Calculated results with some random noise added

At the approximate HSE06 level, the 1NN complex of an interstitial O atom with Ti substituting for Hf in polar orthorhombic HfO2 shows a binding energy (positive if they attract) (between neutral defects) of 0.49 eV.